Estimates from a network trained on simulations.

Calculations on La6Ni2CN (Fm-3m) with ML-DFT-r2SCAN yield a plasma energy of 3.3 eV.
Calculations on an Au(111)/CaO(001) stack with ML-r²SCAN+rVV10 with HSE06 band edges yield an n-SBH of 3.6 eV.